Machine-learning estimates, not calculations

ML-r2SCAN+rVV10 predicts that P21 HfZrO4(10-2) [ferroelectric hafnia (210)] on Pna21 CdP2(100) has a W$_{sep}$ of 1.2 J/m2.

ML-r2SCAN+rVV10 predicts that a hexagonal LaCu$_{2}$ (10$\bar{1}$1)/PbFCl-type NdSF (001) stack (remark: this method failed a lab check: work of separation) has a W$_{sep}$ of 1.4 J/m2.

ML-r2SCAN+rVV10 gives a hexagonal Mn$_{5}$Ge$_{3}$ (10$\bar{1}$0)/half-Heusler LiZnN (100) stack (remark: this method failed a lab check: work of separation) a W$_{sep}$ of 1.6 J/m2.

ML-r2SCAN+rVV10 gives a L12 HfIr$_{3}$ (111)/hexagonal Nb$_{2}$AlC (0001) stack a W$_{sep}$ of 5.9 J/m2.

ML-r2SCAN+rVV10 predicts that a trigonal IrGe$_{4}$ (0001)/cubic Mg$_{2}$Sn (111) stack (remark: this method failed a lab check: work of separation) has a W$_{sep}$ of 1.3 J/m2.

ML-r2SCAN+rVV10 predicts that Fm-3m MgSe(100) on Pm-3m KNiF3(100) has a W$_{sep}$ of 0.7 J/m2.

ML-r2SCAN+rVV10 gives a Ru (0001) coating on MgB-ended aluminium diboride-type MgB$_{2}$ (10$\bar{1}$4) (remark: this method has passed no lab check, and failed one on pairs that react) a W$_{sep}$ of 3.6 J/m2.

ML-r2SCAN+rVV10 predicts that Cmc21 BaMgF4(010) on Cmcm Sr2Ta2O7(010) has a W$_{sep}$ of 1.1 J/m2.

ML-r2SCAN+rVV10 gives Fm-3m Pt(111) on Fm-3m HfN(100) a W$_{sep}$ of 4.3 J/m2.

ML-r2SCAN+rVV10 predicts that P-1 HfZrO4(110) [baddeleyite (110)] on P212121 BaSiO3(001) has a W$_{sep}$ of 1.3 J/m2.

ML-r2SCAN+rVV10 gives Fm-3m LaH2(111) on P6222 TaGe2(10-11) a W$_{sep}$ of 2.2 J/m2.

ML-r2SCAN+rVV10 predicts that a rhombohedral Ca$_{2}$PI (0001)/trigonal Te (10$\bar{1}$0) stack has a W$_{sep}$ of 0.2 J/m2.

ML-r2SCAN+rVV10 predicts that a rhombohedral Ge$_{4}$As$_{2}$Te$_{7}$ (0001)/SnSe (100) (Pnma) stack has a W$_{sep}$ of 0.3 J/m2.

ML-r2SCAN+rVV10 gives an In (101) coating on Al-ended 211 MAX-type Nb$_{2}$AlC (0001) (remark: this method has passed no lab check, and failed one on pairs that react) a W$_{sep}$ of 1.8 J/m2.

ML-r2SCAN+rVV10 gives a trigonal TiTe$_{2}$ (0001)/cubic CdF$_{2}$ (111) stack (remark: this method failed a lab check: work of separation) a W$_{sep}$ of 0.4 J/m2.

ML-r2SCAN+rVV10 gives a cubic Laves phase ScNi$_{2}$ (100)/half-Heusler YPtSb (110) stack (remark: this method failed a lab check: work of separation) a W$_{sep}$ of 2.5 J/m2.

ML-r2SCAN+rVV10 gives a hexagonal Cd (0001)/tetragonal CuAl$_{2}$ (211) stack a W$_{sep}$ of 1.4 J/m2.

ML-r2SCAN+rVV10 gives a cubic RbH (110)/chalcopyrite CuInTe$_{2}$ (110) stack a W$_{sep}$ of 1 J/m2.

ML-r2SCAN+rVV10 gives a rhombohedral Sr$_{2}$NI (0001)/cubic BaZrO$_{3}$ (100) stack a W$_{sep}$ of 0.2 J/m2.

ML-r2SCAN+rVV10 gives a monoclinic CoGe (110)/cubic ZrRh$_{3}$ (100) stack a W$_{sep}$ of 4 J/m2.

ML-r2SCAN+rVV10 gives a tetragonal NbPd$_{3}$ (101)/cubic MgAu (111) stack a W$_{sep}$ of 3.1 J/m2.

ML-r2SCAN+rVV10 predicts that an A15 Nb$_{3}$Au (110)/cubic Li$_{2}$Se (110) stack (remark: this method failed a lab check: work of separation) has a W$_{sep}$ of 1.3 J/m2.

ML-r2SCAN+rVV10 gives an orthorhombic Ba$_{2}$ZnBi$_{2}$ (010)/hexagonal CdSe (11$\bar{2}$0) stack a W$_{sep}$ of 0.8 J/m2.

ML-r2SCAN+rVV10 predicts that a hexagonal Pt$_{2}$B (0001)/orthorhombic Ag$_{2}$SeO$_{4}$ (001) stack (remark: this method failed a lab check: work of separation) has a W$_{sep}$ of 1.6 J/m2.

ML-r2SCAN+rVV10 gives a cubic Ta$_{3}$Al$_{2}$C (100)/cubic TiW (100) [bcc (100)] stack a W$_{sep}$ of 5.5 J/m2.

ML-r2SCAN+rVV10 gives a tetragonal Cr$_{5}$B$_{3}$ (001)/L21 Co$_{2}$FeSi (100) stack a W$_{sep}$ of 6.7 J/m2.

ML-r2SCAN+rVV10 gives a corundum-type Mg$_{4}$Nb$_{2}$O$_{9}$ (0001)/orthorhombic CsO (010) stack a W$_{sep}$ of 1.2 J/m2.

ML-r2SCAN+rVV10 gives a monoclinic TaSb$_{2}$ (20$\bar{1}$)/cubic ScAl$_{3}$ (100) stack a W$_{sep}$ of 1.7 J/m2.

ML-r2SCAN+rVV10 predicts that a L12 ScRh$_{3}$ (100)/cubic SrPd$_{2}$ (111) stack has a W$_{sep}$ of 2.6 J/m2.

ML-r2SCAN+rVV10 gives Fd-3m SrPd2(111) on P6/mmm LaGa2(0001) a W$_{sep}$ of 2 J/m2.

ML-r2SCAN+rVV10 gives a rhombohedral Ni$_{3}$Se$_{2}$ (10$\bar{1}$1)/TaN (10$\bar{1}$1) (P$\bar{6}$m2) stack a W$_{sep}$ of 3 J/m2.

ML-r2SCAN+rVV10 gives Ce(001) on OsO2(110) (rutile structure) (remark: this method has passed no lab check, and failed one on pairs that react) a W$_{sep}$ of 5.3 J/m2.